Crystal & Theory & Interface energy [J/m2] \\
\hline
NbGa$_{3}$–aluminum antimonide (001) interface & ML-r2SCAN & 1.15 \\